Al5MoSi (P4/mmm), (001) surface plane / ML-r²SCAN / surface energy γ: 1.12 J/m^2